Estimates, from a fitted model

# ML-estimated bulk modulus [gigapascals]; ML-estimated Young modulus [GPa]; ML-estimated Debye temperature [K]; ML-estimated formation energy [eV/atom]
MnCr 126 190 460 -0.10
Mo0.46W0.54Te2 35.4 57 160 -0.21
InGa3 52 44 190 -0.04
TlCoO3 174 150 330 -1.1
Yb2Re2O7 192 220 420 -2.6
Hg3Sb2PtSO12 84 69 240 -1.2
Co2PtSi 243 210 340 -0.41
NaTbO2 95 140 430 -3.1
Mg0.3Fe0.7O 154 180 560 -2.0
Zn0.25Ba0.75HfF6 44.8 59 260 -4.0
Nb5Nd9O5 84 90 220 -1.5
HfAsSe 111 150 310 -1.2
AuI0.95Br0.05 18.5 15 86 0.00
Ta4N3 315 430 430 -1.1
YAl10Cu2 89 140 460 -0.25
RbH3C4O4Br4 (P-1) 9.5 13 160 -0.67
GdAs3O9 80 100 360 -2.0
Ta0.28W0.72B 344 544 550 -0.53
La2CdNi1.6366Pd0.0334 56 57 200 -0.34
orthorhombic MnO3Zr (#62) 164 190 540 -3.1
Na2RuS3 41.9 50 270 -0.9
Pd8N21 37.2 61 280 0.59
K(SnSb3)4 36.7 47 180 -0.09
Al3Sc0.8Y0.2 86 150 550 -0.47
NaFeI4 13.3 16 120 -0.70
Pr2Bi4SeO12 89 90 280 -1.9
W0.9Nb0.1 295 380 370 -0.05
ZnFe2S4 75 80 340 -0.69
cubic Zn0.74Fe0.171Co0.009Mg0.08B2O4 (#227) 198 250 790 -2.5
LiB2 100 170 950 -0.23
Yb2Pr2RuSeO7 133 140 340 -3.0
Rh7Sn 240 290 410 -0.14